Approximate values from a learned model for possibly hypothetical materials (not calculations):

Within ML-r²SCAN, B2 Ca1 N1 Rh2 (I4/mmm) is found to have a shear modulus of 67 GPa.
Within ML-r²SCAN, intermetallic Al2SnPd2Rh (Cmcm) is found to have a shear modulus of 57 GPa.
Within ML-r2SCAN+rVV10, intermetallic Mg2CoAg (P4/mmm) is found to have a shear modulus of 42.5 GPa.
lanthanum scandium tin selenide (LaSc3SnSe8) (R-3m) was studied in ML-r2SCAN+rVV10, where its shear modulus equals 19.0 GPa.
strontium vanadium oxide (Sr2V2O7) (Cc) was studied in ML-r2SCAN+U, where its shear modulus equals 28.4 GPa.
intermetallic NbCrNiAl (Aem2) was studied in ML-r²SCAN, where its shear modulus equals 84 GPa.
gadolinium silver iodide (Gd3AgI10) (C2/m) was studied in ML-r²SCAN, where its shear modulus equals 5.3 GPa.
LaAg2GaSn (P4/nmm) was studied in ML-PBEsol, where its shear modulus equals 30.8 GPa.
Within ML-r²SCAN, intermetallic TiNiAl (Pnma) is found to have a shear modulus of 61 GPa.
Cl1 N3 Pb1 (P2_1/m) was studied in ML-r²SCAN, where its shear modulus equals 15.8 GPa.
Within ML-r2SCAN+rVV10, cobalt boride (Co5B2) (C2/c) is found to have a shear modulus of 105 GPa.
Within ML-r²SCAN, CuMn3Sn2S8 (R3m) is found to have a shear modulus of 26.1 GPa.
Zn3Cr3Pd2PtO9 (I4) was studied in ML-r2SCAN+U, where its shear modulus equals 56 GPa.
Within ML-r²SCAN, intermetallic Y5PdAu4 (P4/mmm) is found to have a shear modulus of 33.9 GPa.
Within ML-r2SCAN+rVV10, Sc18Ni2P6Pt (P-62m) is found to have a shear modulus of 55 GPa.
Lu1 O8 P1 S1 Zn1 (I-4m2) was studied in ML-r²SCAN, where its shear modulus equals 54 GPa.